Calculated results with some random noise added

{"formula": "4H-SiC", "case": "chlorine atom occupying a carbon site beside aluminum in place of one silicon atom", "xc": "approximate HSE06", "location of ε(+1/0) above the valence band edge [eV]": 2.41}
{"formula": "m-HfO2", "case": "C on O's site next to Sr on Hf's site", "xc": "approximate HSE06", "fixed-charge binding energy (q = -2) [eV]": 0.91}
{"formula": "wurtzite GaN", "case": "Zn_Ga substitution paired with a Ga atom at an interstitial site", "xc": "approximate HSE06", "remark": "Zn_Ga–Ga_i(0) has rearranged away from the named sites", "binding energy when E_F lies at the conduction band's bottom [eV]": 1.41}
{"formula": "monoclinic ZrO2", "sg": "P21/c", "case": "substitutional Sc on the Zr site and a single Sc atom replacing Zr side by side", "xc": "approximate HSE06", "binding energy (positive if they attract) (Sc_Zr(-1) + Sc_Zr(-1) → Sc_Zr–Sc_Zr(-2)) [eV]": -0.67}
{"formula": "α-quartz SiO2", "case": "H(i) [-1]", "xc": "approximate r2SCAN", "rate-limiting migration barrier (along [0 0 1]) [eV]": 0.34}
{"formula": "α-Al2O3", "case": "Si_Al substitution beside Ga replacing an Al atom", "xc": "approximate HSE06", "energy of the +1/-1 transition above the valence band top [eV]": 6.5}